Estimated by a model fitted to DFT

Formula; Method; Remark; Result
film of Ni₂In₃ (101̄0) on Ru (101̄1); ML-r2SCAN+rVV10; -; work of interfacial separation 3.6 J/m^2
TiN(001) on PdSi(111) (MnP structure); ML-r2SCAN+rVV10; this method has passed no lab check, and failed one on pairs that react; work of separation (WoS) 1.6 J/m^2
Pm-3m PaIr3(100) on I4/mmm SnF4(001); ML-r2SCAN+rVV10; this method failed a lab check: work of separation; work of interfacial separation 1.8 J/m^2
film of InTe (110) on CuInO₂ (011̄2); ML-r2SCAN+rVV10; this method failed a lab check: work of separation; work of interfacial separation 0.9 J/m^2
film of AgCd₂GaS₄ (110) on HfS₂ (0001); ML-r2SCAN+rVV10; -; work of interfacial separation 0.2 J/m^2
film of ZrB₁₂ (110) on Cs₂P₃ (001); ML-r2SCAN+rVV10; this method failed a lab check: work of separation; work of interfacial separation 0.6 J/m^2
film of CoSi₂ (111) on Sr₃Ti₂O₇ (001); ML-r2SCAN+rVV10; this method failed a lab check: work of separation; work of interfacial separation 1.1 J/m^2
film of LuIr₂ (110) on Ti₂AlC (0001); ML-r2SCAN+rVV10; -; work of interfacial separation 5 J/m^2
Pm-3m MgPd(100) on I-42m V3S(110); ML-r2SCAN+rVV10; -; work of interfacial separation 3.3 J/m^2
Pm-3m VIr3(111) on Fd-3m Si(100); ML-r2SCAN+rVV10; this method failed a lab check: work of separation; work of interfacial separation 3.6 J/m^2
film of Ho (0001) on YbIn (111); ML-r2SCAN+rVV10; -; work of interfacial separation 2.5 J/m^2
film of CuTe (001) on fcc Co (110); ML-r2SCAN+rVV10; -; work of interfacial separation 1.5 J/m^2